Properties predicted by machine learning for materials that may not exist (not first-principles results)

Ru3Ga on amorphous SiO2
functional: ML-r2SCAN meta-GGA
remark: a learned potential made the glass; this method failed a lab check
effective work function: 4.44 eV

Zr6V6C3N10 in R3, No. 146
functional: ML-r²SCAN, quasi-harmonic to first order
mean linear thermal expansion coefficient at 300 K from r2SCAN: 7.1 10⁻⁶/K

Ca2Sn3O8(1-21) surface in P-1, No. 2, from the bulk band edges
functional: ML-r2SCAN meta-GGA
ionization potential: 7.03 eV

a-HfO2/Ir3Mn interface
functional: ML-r2SCAN meta-GGA
remark: a learned potential made the glass; this method failed a lab check
effective work function: 4.64 eV

BaSc2Si3O10 in P21/m, No. 11, aluminum replacing silicon
functional: ML-r²SCAN with HSE06 band edges
remark: further charges may be stable
acceptor ionization energy (0/−): 1.32 eV

Th2HfO6(100) surface in Immm, No. 71, from the bulk band edges
functional: ML-r²SCAN+rVV10
ionization potential: 5.71 eV

Y2RhZn3 in R-3m
functional: ML-r2SCAN meta-GGA
bulk elastic modulus: 98 GPa

LaTiAl21V4(10-10) surface in P-3, No. 147
functional: ML-r2SCAN meta-GGA
CO adsorption energy using the regularized-restored SCAN (r²SCAN) functional: -1.71 eV